Estimates, from a fitted model

props['LiBr0.28Cl0.72']['ML-estimated highest zone-center phonon frequency'] = '222 cm⁻¹'
props['Ce0.34Pr1.66Zn3Ge6 (#63)']['ML-estimated highest zone-center phonon frequency'] = '252 cm⁻¹'
props['Ga3ScO6']['ML-estimated highest zone-center phonon frequency'] = '767 cm⁻¹'